# Properties predicted by machine learning

Within ML-r²SCAN, Hf2TaC2Sb [P63/mmc] is found to have a bulk modulus of 189 GPa.
Within ML-r²SCAN, Zr2TiAgC [P4/mmm] is found to have a bulk modulus of 148 GPa.
CrPt8Zn2 [C2/m] was studied in ML-r²SCAN, where its bulk modulus equals 224 GPa.
Within ML-r²SCAN, Ti2PtAuIn4 [Amm2] is found to have a bulk modulus of 110 GPa.
YSc3Zn2Cu8Ge6 [P-1] was studied in ML-r²SCAN, where its bulk modulus equals 114 GPa.
Within ML-r²SCAN, Mg3ZnAg4Sb4 [C2/m] is found to have a bulk modulus of 61 GPa.
Ho6BeS5 [C2/m] was studied in ML-r²SCAN, where its bulk modulus equals 93 GPa.
Within ML-r²SCAN, Cs4Sc4O11 [Pm] is found to have a bulk modulus of 51.6 GPa.